Estimates, from a fitted model

# ML-estimated fundamental band gap [eV]; ML-estimated formation enthalpy [eV/atom]; ML-estimated T_m [K]; ML-estimated volume per atom V₀ [Å³ per atom]
NaVBr2O8 is 2.71 -0.73 560 14.68
Al7N3As4 is 1.66 -0.85 1900 16.27
Co0.8AgNi0.2O2.06 is 1.18 -0.92 1400 11.17
BiFe0.92Co0.08O3 is 2.25 -1.47 1300 13.07
SbAg6SeS5 is 1.17 -0.16 910 21.6
V2Tl3CuSe12 [P21/c, no. 14] is 0.82 -0.40 800 26.0
Sr2P3Se5O18 [Pnma, no. 62] is 5.06 -1.93 970 14.01
BaCaBe0.9Zn0.1As2 is 1.12 -1.03 1600 24.9
NaMg0.96Sr0.04As is 1.27 -0.76 1300 23.5
La0.31Bi1.69S3 is 0.89 -0.63 1200 25.2
Ba2SbAsS5 is 1.95 -1.24 1100 27.6
Cs2RhSe8 is 1.30 -0.61 830 30.7
Rb2SrV2O7 is 3.29 -2.62 1200 17.63
La6RuBr10 is 0.83 -1.93 1200 34.2
GaAgHg2S4 is 1.38 -0.41 1100 23.2
CsO0.89F0.11 is 2.99 -1.42 780 26.7